At the ML-r2SCAN+rVV10 with HSE06 band edges level, the α-MoB(001)/orthorhombic Ge2ON2(110) contact (remark: this method failed a lab check) shows a Schottky barrier height for electrons of 1.59 eV.

According to ML-r2SCAN+rVV10 with HSE06 band edges, the α-Ga(001)/tetragonal Sr4As2O(001) contact (remark: this method failed a lab check) has a Schottky barrier height for electrons of 0.64 eV.

According to ML-r2SCAN+rVV10 with HSE06 band edges, the cubic TiW(100) [bcc (100)]/hexagonal perovskite Ba5Ta4O15(0001) contact (remark: this method failed a lab check) has a Schottky barrier height for electrons of 0.37 eV.

At the ML-r2SCAN+rVV10 with HSE06 band edges level, Pnma PtSi(100) on Amm2 BaTiO3(010) (remark: this method failed a lab check) shows a Schottky barrier height for electrons of 0.16 eV.

According to ML-r2SCAN+rVV10 with HSE06 band edges, the orthorhombic Zr3AlN(001)/tetragonal Sr4As2O(001) contact (remark: this method failed a lab check) has a Schottky barrier height for electrons of 0.08 eV.

At the ML-r2SCAN+rVV10 with HSE06 band edges level, the tetragonal Nb3Si(100)/tetragonal HfO2(001) contact (remark: this method failed a lab check) shows a Schottky barrier height for electrons of 1.62 eV.

At the ML-r2SCAN+rVV10 with HSE06 band edges level, the fcc Pb(111)/tetragonal Sr3Ti2O7(001) contact (remark: this method failed a lab check) shows a Schottky barrier height for electrons of 0.70 eV.

At the ML-r2SCAN+rVV10 with HSE06 band edges level, I41/amd Mo2N(001) on P21/c Ca3WO6(010) (remark: this method failed a lab check) shows a Schottky barrier height for electrons of 0.56 eV.

According to ML-r2SCAN+rVV10 with HSE06 band edges, Pnma SrRuO3(100) on P-3m1 CaCd2As2(0001) (remark: this method failed a lab check) has a Schottky barrier height for electrons of 0.81 eV.

According to ML-r2SCAN+rVV10 with HSE06 band edges, the cubic PtSn2(110)/tetragonal Ga2AsP(001) [zincblende (100)] contact (remark: this method failed a lab check) has a Schottky barrier height for electrons of 1.23 eV.

According to ML-r2SCAN+rVV10 with HSE06 band edges, Fm-3m Ag(111) on I41/a BaWO4(101) (remark: this method failed a lab check) has a Schottky barrier height for electrons of 2.75 eV.

At the ML-r2SCAN+rVV10 with HSE06 band edges level, P63/mmc Sm(0001) on C2/c Y2SiO5(10-1) (remark: this method failed a lab check; 4f levels left out) shows a Schottky barrier height for electrons of 1.34 eV.

According to ML-r2SCAN+rVV10 with HSE06 band edges, the cubic TiN(100)/α-Zn2SiO4(21-31) contact (remark: this method failed a lab check) has a Schottky barrier height for electrons of 0.84 eV.

According to ML-r2SCAN+rVV10 with HSE06 band edges, the monoclinic Nb6C5(021)/hexagonal MoTe2(0001) contact (remark: this method failed a lab check) has a Schottky barrier height for electrons of 0.29 eV.

At the ML-r2SCAN+rVV10 with HSE06 band edges level, P4/mbm Hf3Si2(111) on I-42d ZnSiAs2(110), fit 2 (remark: this method failed a lab check) shows a Schottky barrier height for electrons of 0.91 eV.

At the ML-r2SCAN+rVV10 with HSE06 band edges level, the hexagonal Ru2B3(10-12)/orthorhombic SrSnO3(010) contact (remark: this method failed a lab check) shows a Schottky barrier height for electrons of 0.62 eV.